Output of a DFT surrogate for real and hypothetical materials.

formula; space group; theory; low-frequency dielectric constant
NbOBr3; C2; ML-r2SCAN and r2SCAN+rVV10; 8.3
La₄Cu₃RhO₁₂; P2₁/c, #14; ML-r2SCANh; 27.3
Sc₃GaO₆; R-3, #148; ML-DFT-r2SCAN; 14.5
RbHgSbSe₃; P2₁/c, #14; ML-DFT-r2SCAN; 15.6
Ag₂Sr₂(SO₄)₃; P2₁3, #198; ML-DFT-HSE06; 8.9
BiTa₃(PO₄)₆; R3, #146; ML-DFT-r2SCAN; 12.1
GaFeO(NbO₄); Pnma, #62; ML-r2SCAN+U and HSE06; 15.5
Sr₂CdSbP; Cmc2₁, #36; ML-DFT-r2SCAN; 16.5
Ba₈RuTa₁₅O₄₈; P312, #149; ML-DFT-r2SCAN; 19.2
InSnSiP; Cc, #9; ML-r2SCAN+rVV10; 15.4
Ba₃GeSe₄; Pmn2₁, #31; ML-r2SCAN and r2SCAN+rVV10; 18.0
MgV₃O₈; P2₁/m, #11; ML-PBEsol+U; 14.9
AlO(SeO₃); P2₁/c, #14; ML-r2SCAN+U and HSE06; 6.7
caesium metaperiodate; I4₁/a, #88; ML-DFT-HSE06; 5.71
Cd₂Si₂As₃P; I-42d, #122; ML-HSEsol; 12.2
SrVTeN₆; P312, #149; ML-r2SCAN and HSE06; 20.8
CeInO₃; P2₁2₁2₁, #19; ML-r2SCAN, with HSE06's ε∞; 21.0
Be₂Ti₃O₈; P31c, #159; ML-r2SCANh; 30.5
Cs2FeSn2As6; Cc; ML-DFT-r2SCAN; 13.7
Ca₃Mg₄₅N₃₂; P1, #1; ML-DFT-r2SCAN; 14.4
Ag(NH₃)F; P2₁/m, #11; ML-r2SCAN and r2SCAN+rVV10; 5.94
BiBSe₃; Ama2, #40; ML-r2SCAN and r2SCAN+rVV10; 17.9
KRb2PaBi2Te3Se4; P21/c; ML-r2SCAN and r2SCAN+rVV10; 22.7
NaV₂O₅; P2₁/m, #11; ML-r2SCANh; 11.2